Estimated by a model fitted to DFT

Calculations on a film of Cu₂GeTe₃(010) [Imm2] on LaSn₃(110) [Pm-3m] with ML-estimated r2SCAN+rVV10 yield an interface separation energy of 1.03 J/m2.